Values estimated by a neural network for possibly hypothetical materials.

I-42d AgAlTe2(110) on P63/mmc TlInS2(0001) was studied in ML-r2SCAN+rVV10 (remark: this method failed a lab check), where its work of separation (WoS) equals 0.24 J/m2. Within ML-r2SCAN+rVV10, R-3m Sb(01-15) on Ia-3 Nd2O3(110) (remark: this method failed a lab check) is found to have a work of separation (WoS) of 0.58 J/m2. Within ML-r2SCAN+rVV10, Re(10-10) on top of α-W(100), coincidence cell 3 (remark: this method failed a lab check) is found to have a work of separation (WoS) of 6.23 J/m2. P63/mmc NiSb(0001) on Fm-3m NdSb(100), fit 2 was studied in ML-r2SCAN+rVV10 (remark: this method failed a lab check), where its work of separation (WoS) equals 2.11 J/m2.